Machine-learning estimates, not calculations

* beta-Ga₂O₃, Ga-site Mo complexed with Ga-site Hf: ML-HSE06 hybrid DFT (remark: shallow levels aren't counted) transition level above valence band (+2/+1) 2.75 eV
* 2H-MoS₂, interstitial K atom complexed with Mo-site Ge: ML-predicted HSE06 hybrid DFT (remark: shallow levels aren't counted) transition level above valence band (0/-1) 0.34 eV